Estimates from a network trained on simulations for real and hypothetical materials (not first-principles results):

With ML-r²SCAN+rVV10 with HSE06 band edges, we obtain for R32 Ni3Se2(10-11) on Pm-3m LaAlO3(110) (remark: this method failed a lab check) an electron barrier of 1.44 eV.
Calculations on Pm-3m BaNbO3(110) on I-42d CuInS2(110) with ML-r²SCAN+rVV10 with HSE06 band edges (remark: this method failed a lab check) yield an electron barrier of -0.13 eV.
Calculations on Fm-3m Rh2P(100) on Fm-3m NaF(100) with ML-r²SCAN+rVV10 with HSE06 band edges (remark: this method failed a lab check) yield an electron barrier of 2.94 eV.
Calculations on K2O(111) contacted by NdCd(110) with ML-r²SCAN+rVV10 with HSE06 band edges (remark: this method failed a lab check; 4f levels left out) yield an electron barrier of 1.68 eV.
Calculations on orthorhombic CaSnO3(010) contacted by Al(100) with ML-r²SCAN+rVV10 with HSE06 band edges (remark: this method failed a lab check) yield an electron barrier of 0.32 eV.
Calculations on cubic ZnS(110) contacted by Tm(0001) with ML-r²SCAN+rVV10 with HSE06 band edges (remark: this method failed a lab check; 4f levels left out) yield an electron barrier of 0.94 eV.
With ML-r²SCAN+rVV10 with HSE06 band edges, we obtain for RbNdS2(10-14) contacted by CoPt(100) (remark: this method failed a lab check; 4f levels left out) an electron barrier of 0.85 eV.
With ML-r²SCAN+rVV10 with HSE06 band edges, we obtain for CuGaS2(103) contacted by Cu3Al(100) (remark: this method failed a lab check) an electron barrier of 1.20 eV.
With ML-r²SCAN+rVV10 with HSE06 band edges, we obtain for RuTe2(100) contacted by Bi(01-12) (remark: this method failed a lab check) an electron barrier of -0.32 eV.
With ML-r²SCAN+rVV10 with HSE06 band edges, we obtain for Fm-3m TaN(100) on Pnma BaBr2(100), fit 2 (remark: this method failed a lab check) an electron barrier of 0.96 eV.
With ML-r²SCAN+rVV10 with HSE06 band edges, we obtain for Pm-3m ZrRu(110) on P63/mmc LaSeF(10-12) (remark: this method failed a lab check) an electron barrier of 0.06 eV.
Calculations on YPO4(100) contacted by Ta3Al2C(100), fit 3 with ML-r²SCAN+rVV10 with HSE06 band edges (remark: this method failed a lab check) yield an electron barrier of 2.76 eV.
With ML-r²SCAN+rVV10 with HSE06 band edges, we obtain for Pm-3m VRh3(110) on F-43m GaP(110) (remark: this method failed a lab check) an electron barrier of 1.37 eV.
With ML-r²SCAN+rVV10 with HSE06 band edges, we obtain for SrWO4(001) contacted by TiIr3(100) (remark: this method failed a lab check) an electron barrier of 1.48 eV.
With ML-r²SCAN+rVV10 with HSE06 band edges, we obtain for Pnma PtSi(100) on P-1 In4Sn3O12(001) (remark: this method failed a lab check) an electron barrier of -0.37 eV.
With ML-r²SCAN+rVV10 with HSE06 band edges, we obtain for t-ZrO2(001) contacted by Pd4Se(001) (remark: this method failed a lab check) an electron barrier of 1.59 eV.
With ML-r²SCAN+rVV10 with HSE06 band edges, we obtain for AlN(10-10) contacted by Ni2Si(101), fit 2 (remark: this method failed a lab check) an electron barrier of 2.94 eV.
With ML-r²SCAN+rVV10 with HSE06 band edges, we obtain for SrBi2O4(100) contacted by HoTl(110) (remark: this method failed a lab check; 4f levels left out) an electron barrier of 0.15 eV.
With ML-r²SCAN+rVV10 with HSE06 band edges, we obtain for Pm-3m TiRe(110) on Fm-3m SnTe(100) (remark: this method failed a lab check) an electron barrier of 0.36 eV.
Calculations on AlSb(110) contacted by Pt(111) with ML-r²SCAN+rVV10 with HSE06 band edges (remark: this method failed a lab check) yield an electron barrier of 0.87 eV.
With ML-r²SCAN+rVV10 with HSE06 band edges, we obtain for P63/mmc Ta2AlC(0001) on F-43m CdS(110) (remark: this method failed a lab check) an electron barrier of -0.17 eV.
With ML-r²SCAN+rVV10 with HSE06 band edges, we obtain for LaOS(110) contacted by Fe(110) (remark: this method failed a lab check) an electron barrier of 1.81 eV.
With ML-r²SCAN+rVV10 with HSE06 band edges, we obtain for MgCl2(0001) contacted by Pd(111) (remark: this method failed a lab check) an electron barrier of 2.51 eV.
With ML-r²SCAN+rVV10 with HSE06 band edges, we obtain for ZnP2(001) contacted by PtCoO2(0001) (remark: this method failed a lab check) an electron barrier of 0.84 eV.
Calculations on Al6Ge5(11-20) contacted by Ag(100) with ML-r²SCAN+rVV10 with HSE06 band edges (remark: this method failed a lab check) yield an electron barrier of 0.65 eV.
Calculations on BaO(100) contacted by MnGa(110) with ML-r²SCAN+rVV10 with HSE06 band edges (remark: this method failed a lab check) yield an electron barrier of 0.62 eV.
Calculations on AlF3(01-12) contacted by Nb2B3(010) with ML-r²SCAN+rVV10 with HSE06 band edges (remark: this method failed a lab check) yield an electron barrier of 2.84 eV.
With ML-r²SCAN+rVV10 with HSE06 band edges, we obtain for NiTiO3(0001) contacted by ZrGe2(021) (remark: this method failed a lab check) an electron barrier of 1.45 eV.
Calculations on Ba2PbO4(001) contacted by Al(100) with ML-r²SCAN+rVV10 with HSE06 band edges (remark: this method failed a lab check) yield an electron barrier of -0.22 eV.
Calculations on La2O2S(0001) contacted by Cu(110) with ML-r²SCAN+rVV10 with HSE06 band edges (remark: this method failed a lab check) yield an electron barrier of 1.33 eV.
Calculations on Fm-3m Co2FeAl(111) on F-43m CdS(110) with ML-r²SCAN+rVV10 with HSE06 band edges (remark: this method failed a lab check) yield an electron barrier of 0.06 eV.
Calculations on Zn2SnO4(010) [spinel (110)] contacted by ScAs(100) with ML-r²SCAN+rVV10 with HSE06 band edges (remark: this method failed a lab check) yield an electron barrier of 0.11 eV.